Estimated by a model fitted to DFT

- θ-aluminum(III) oxide (C2/m), (N_i + Ga_O) complex: ML-HSE06 binding energy (energy cost of separating the pair) for (Ga_O–N_i)[+4] from Ga_O[+3] + N_i[+1] 1.48 eV
- beta-trisilicon tetranitride (P63/m), (C_i + Be_Si) complex: ML-predicted HSE06 (remark: shallow levels aren't counted) (0/-1) CTL above the VBM 2.65 eV
- α-quartz silicon(IV) oxide (P3221), (V_Si + Sb_Si) complex: surrogate HSE06 binding energy (energy cost of separating the pair) for (Sb_Si–V_Si)[-5] from Sb_Si[-1] + V_Si[-4] -0.43 eV
- β-Ga2O3 (C2/m), Ba on Ga's site next to La on Ga's site: ML-predicted HSE06 (remark: shallow levels aren't counted) (0/-1) CTL below the CBM 2.84 eV
- monoclinic HfO2 (P21/c), In on Hf's site next to Mo on Hf's site: ML-predicted HSE06 (remark: shallow levels aren't counted) (0/-1) CTL below the CBM 2.19 eV
- In2O3 (Ia-3), Ru migration by the interstitial mechanism, bixbyite, charge 0: ML-estimated r2SCAN migration barrier 1.73 eV
- zircon-type ZrSiO4, (Fe_i + Ga_Zr) complex: ML-predicted HSE06 (remark: shallow levels aren't counted) (+2/+1) CTL above the VBM 1.89 eV
- rutile GeO2 (P42/mnm), Ga on Ge's site next to Hf on Ge's site: ML-HSE06 binding energy (energy cost of separating the pair) for Fermi energy at the conduction band edge 0.04 eV